Estimated by a model fitted to DFT

ML-estimated r2SCAN+rVV10 predicts that cubic LuS(100) deposited on cubic PdCu3(100) has an interface separation energy of 2.69 J m-2. ML-estimated r2SCAN+rVV10 predicts that orthorhombic Sr2Ge(001) deposited on hexagonal AlN(10-10) has an interface separation energy of 1.34 J m-2. ML-estimated r2SCAN+rVV10 predicts that P63/mmc Cr2AlC(10-10) on P63mc InN(11-20) (remark: this method failed a lab check: work of separation) has an interface separation energy of 1.79 J m-2. ML-estimated r2SCAN+rVV10 predicts that tetragonal SrGa4(103) deposited on cubic Ni(111) has an interface separation energy of 2.85 J m-2.